Estimated by a model fitted to DFT

compound; symmetry; case; functional; remark; result
monoclinic HfO2; -; Na on Hf's site next to W on Hf's site; ML-HSE06; -; Fermi-level-dependent binding energy at the host's own trapped hole's level -0.32 eV
2H-MoS2; P63/mmc; Sr-on-Mo substitution with one Nb atom in place of a host Mo atom as its nearest neighbour; surrogate HSE06; shallow levels aren't counted; energy of the -2/-3 transition below the conduction band bottom 0.21 eV
rhombohedral LiTaO3; -; As atom at an interstitial site, q = +1; estimated HSE06; -; long-range migration barrier 1.03 eV
zinc-blende GaAs; -; beryllium atom occupying a gallium site paired with a Co_i interstitial; ML-HSE06; -; neutral-state association energy 1.83 eV
theta-Al2O3; -; K at an interstitial site and Zr at a site normally held by Al side by side; ML-estimated HSE06; -; pair binding energy for a Fermi level at the conduction band's bottom 0.84 eV
Ga2O3; C2/m; La_Ga-V_Ga pair [-3], β-phase; ML-predicted HSE06; -; activation energy for migration 2.46 eV
wurtzite GaN; -; Hf_Ga-Sn_Ga pair; ML-HSE06; shallow levels aren't counted; transition level below conduction band (+2/+1) 0.11 eV
zinc-blende ZnSe; -; interstitial Mn with charge +1; estimated HSE06; -; migration energy 0.51 eV
SiC; -; Sn on the C site paired with a C vacancy with charge +1, 3C; estimated r2SCAN; -; rate-limiting migration barrier 7.24 eV
anatase (TiO2); -; nearest-neighbor pair of interstitial H and a Cl interstitial; surrogate HSE06; shallow levels aren't counted; E(+1/0) − E_VBM 3.1 eV
monoclinic ZrO2; P21/c; Mn replacing a Zr atom paired with Mo replacing a Zr atom; surrogate HSE06; -; binding energy (positive if they attract) (between neutral defects) 2.08 eV
C-type Y2O3; -; Se-on-O substitution directly beside Ni at an interstitial site; surrogate HSE06; shallow levels aren't counted; +2/+1 ionization level above the VBM 2.05 eV
Cu2O; Pn-3m; Na on Cu's site next to interstitial vanadium (V, which isn't a vacancy); estimated hybrid DFT (HSE06); -; complex binding energy for (Na_Cu-vanadium_i)²⁺ from Na_Cu⁰ + vanadium_i²⁺ (positive = bound) 0.26 eV
diamond cubic Si; Fd-3m; Ag on Si's site next to Ge on Si's site; estimated HSE06; -; binding energy for all-neutral constituents 0.11 eV
wurtzite AlN; P63mc; Mn_Al-Mn_Al pair; ML-HSE06; -; binding energy of the neutral pair 0.52 eV
germanium; -; P(i) with charge +1; surrogate r2SCAN; -; diffusion barrier 0.44 eV
ZnO; P63mc; B_i with charge +1, wurtzite; ML-r2SCAN; -; migration barrier 1.05 eV
bixbyite In2O3; Ia-3; substitutional Mo on the In site and Sc at a site normally held by In on neighbouring sites; ML-predicted HSE06; -; complex binding energy for total charge +1 0.05 eV
low quartz (SiO2); -; As_O substitution next to potassium on the silicon site; ML-HSE06; -; defect-pair binding energy for As_O(+2) + K_Si(+1) → As_O–K_Si(+3) 7.44 eV
rutile SnO2; -; Mg atom occupying a Sn site next to Nb replacing a Sn atom; ML-estimated HSE06; -; binding energy (Fermi level at the conduction band's bottom) 1.39 eV
quartz-type GeO2; -; Mo on Ge's site next to Sc on Ge's site; surrogate HSE06; shallow levels aren't counted; +2/+1 thermodynamic level (from VBM) 0.42 eV
c-BN; -; Nb substituting for B directly beside Mo on the B sublattice; estimated HSE06; -; equilibrium binding energy at the valence band's top -2.74 eV
C; Fd-3m; complex of a Bi atom occupying a C site and Ge at a C site; ML-HSE06; -; charge-conserving binding energy for Bi_C(+1) + Ge_C(0) + h⁺ → Bi_C–Ge_C(+2) -1.9 eV
orthorhombic Si2N2O; -; complex of the N-on-O substitution and Ti on the Si sublattice at nearest-neighbour separation; ML-HSE06; -; energy gain upon N_O(-1) + Ti_Si(0) → N_O–Ti_Si(-1) 0.08 eV